# Neural-network predictions for materials that may not exist

Formula	Functional	Remark	Density [g/cm³]
non-crystalline HfO2-Al2O3-TiO2 (molar ratio 81.1:8.1:10.8)	ML-r²SCAN+rVV10	a learned potential made the glass	8.27
amorphous Zn78In17Co5 oxide	ML-r²SCAN+rVV10	a learned potential made the glass	5.84
non-crystalline SiO2-P2O5-B2O3-ZnO (molar ratio 76:8.8:8.2:7)	ML-r²SCAN+rVV10	a learned potential made the glass	2.32
a-Co44B34Ni22	ML-r2SCAN meta-GGA	a learned potential made the glass	7.93
a-Mo74B15Ti11	ML-r2SCAN meta-GGA	a learned potential made the glass	8.85
non-crystalline Se49Te32Si19	ML-r²SCAN+rVV10	a learned potential made the glass	4.27
non-crystalline Si64Ni20Co16	ML-r2SCAN meta-GGA	a learned potential made the glass	5.28
non-crystalline As39S32Ge19Te10	ML-r²SCAN+rVV10	a learned potential made the glass	4.01
non-crystalline Si44As29Pb27	ML-r²SCAN+rVV10	a learned potential made the glass	5.53
a-Fe47B28Hf14W11	ML-r2SCAN meta-GGA	a learned potential made the glass	10.55
non-crystalline ZnO-MgO-Ga2O3-In2O3 (molar ratio 59.6:23.4:9.9:7)	ML-r²SCAN+rVV10	a learned potential made the glass	5.21
non-crystalline Nb2O5-Bi2O3 (molar ratio 79:21)	ML-r²SCAN+rVV10	a learned potential made the glass	5.14
amorphous Zr66Y34	ML-r2SCAN meta-GGA	a learned potential made the glass	5.69
amorphous Na53Ta40Ni7 oxide	ML-r²SCAN+rVV10	a learned potential made the glass	5.63
amorphous Ge13Se70Te17	ML-r²SCAN+rVV10	a learned potential made the glass	4.52
non-crystalline Si88Zr7Ti5	ML-r2SCAN meta-GGA	a learned potential made the glass	3.93
non-crystalline B2O3-SiO2-ZrO2 (molar ratio 38.9:43.1:18.1)	ML-r²SCAN+rVV10	a learned potential made the glass	2.44
amorphous Zn50Te36Zr14 oxide	ML-r²SCAN+rVV10	a learned potential made the glass	5.52
non-crystalline Ta2O5-Na2O (molar ratio 65:35)	ML-r²SCAN+rVV10	a learned potential made the glass	6.55
non-crystalline Ge83Nb12Zr5	ML-r2SCAN meta-GGA	a learned potential made the glass	5.99
amorphous Ta73Ti27 oxynitride with 50% N	ML-r²SCAN+rVV10	a learned potential made the glass	7.88
a-Co92W8	ML-r2SCAN meta-GGA	a learned potential made the glass	10.13
non-crystalline La2O3-CaO-HfO2 (molar ratio 47.1:30.9:22.1)	ML-r²SCAN+rVV10	a learned potential made the glass	6.14
non-crystalline Si0.67Y0.25Al0.08O1.57N0.17	ML-r²SCAN+rVV10	a learned potential made the glass	3.25
amorphous Fe57B43 oxide	ML-r²SCAN+rVV10	a learned potential made the glass	3.72
amorphous S79Si14Ti7 oxide	ML-r²SCAN+rVV10	a learned potential made the glass	2.88
amorphous Sb54Y33Ge13 oxide	ML-r²SCAN+rVV10	a learned potential made the glass	5.55
non-crystalline Al48Ni37Te15	ML-r2SCAN meta-GGA	a learned potential made the glass	5.24
non-crystalline B2O3-SiO2 (molar ratio 75.4:24.6)	ML-r²SCAN+rVV10	a learned potential made the glass	2.05
non-crystalline Si0.96Y0.04O1.1N0.59	ML-r²SCAN+rVV10	a learned potential made the glass	2.70
non-crystalline Hf0.81B0.16Zr0.03O1.44N0.32	ML-r²SCAN+rVV10	a learned potential made the glass	8.72
a-Zr85B15	ML-r2SCAN meta-GGA	a learned potential made the glass	6.36